Estimates, from a fitted model

ML-estimated Debye temperature θ_D [kelvins]:
AgRbTe3Zr: 150
InLuPd2 (No. 225): 230
B3GdRh: 450
Sr2Cu0.99Mg0.01O3: 440
GePtTa: 250
ZrCu2: 310
Al2CO4: 710
PrZr0.76Mn0.19Sb: 220
IrSn3: 250
MgNi3C0.76B0.24: 340
ScTi2: 360
Al9Ru2Sr: 400
Y1.27Bi0.73Te3 (R-3m): 190
Ce2B5 (C2/c): 510
AsMn2Nb2: 400
Ga3O7Os: 540
Cs2Zr3: 120
CeCu5Ni: 290
CaGaSr3: 180
Sr2CuTe0.19W0.81O6 (No. 87): 370
EuTiFe: 220
BaNiS5Y2: 290
AgCZr2: 330
Al2Mo5P: 440
Hf3N3P2Ti2 (No. 225): 440
Fe17O43P5Pb5: 410
SiP5H11C3: 260
ScTl3: 130
Ni1.98V0.97Al0.3Si0.75: 380
Al20Mn2Sr: 450
Ba5Ga4Sb5: 190
CuPTe3Tl: 140